Values estimated by a neural network for possibly hypothetical materials

| Formula | Symmetry | Theory | Surface energy γ [J m⁻²] |
|---|---|---|---|
| orthorhombic MnPbO3 (121) | Pnma | ML-r²SCAN | 0.66 |
| tetragonal Mg2ZrPt5 (114) | I4/mmm | ML-r²SCAN | 1.68 |
| tetragonal SrAl2SnAs4 (110) | I-42m | ML-r²SCAN+rVV10 | 0.67 |
| monoclinic BaCaZr10O22 (010) | Cc | ML-r²SCAN | 1.24 |